Rough figures, taken from calculations and perturbed at random

* bixbyite In2O3, interstitially diffusing Ru in the +4 charge state, unpaired electrons: 2: approximate r2SCAN (remark: The lowest form's or the saddle's largest moves, in the smaller cell and then in HSE06, add up to over 0.8 Å, so HSE06's value is less sure) migration barrier (in all three dimensions) 1.85 eV
* crystalline InGaZnO4, with Ga and Zn ordered in rows, interstitial Mn [+2], unpaired electrons: 5: approximate r2SCAN (remark: In r2SCAN a form with the displaced host atom further from the guest, or the host further rearranged, lies up to 0.4 eV below the lowest compact form) migration barrier (along [0 1 0]) 0.64 eV
* SnO, interstitial Ar in charge state 0, tetragonal: approximate r2SCAN (remark: The lowest form's or the saddle's largest moves, in the smaller cell and then in HSE06, add up to over 0.8 Å, so HSE06's value is less sure) migration barrier (within the (0 0 1) plane) 0.08 eV
* WS2 (P63/mmc), 0 state of the interstitial Pd atom, bulk 2H: approximate HSE06 migration barrier (within the (0 0 1) plane) 1.4 eV
* rutile TiO2, interstitial Ta, q = +5: approximate r2SCAN (remark: r2SCAN's barrier changed by -0.34 eV from the smaller supercell to the larger, so it may not be converged in the cell's size; In r2SCAN another form that isn't compact lies up to 0.2 eV below the one that the barrier counts from) activation energy for migration (within the (0 0 1) plane) 1.38 eV
* GaSb (F-43m), interstitial Al atoms, q = +1, zinc-blende: approximate r2SCAN migration barrier (in all three dimensions) 1.99 eV
* GeO2 (P42/mnm), -3 state of Ta_Ge bound to a nearest-neighbour Ge vacancy, rutile: approximate r2SCAN migration barrier (along [0 0 1]) 4.13 eV
* HfO2 (Pca21), C hopping via vacancies, polar orthorhombic, on O's site, paired with a vacancy of O, charge -2: approximate r2SCAN kinetic barrier to long-range diffusion (along [0 0 1]) 2.84 eV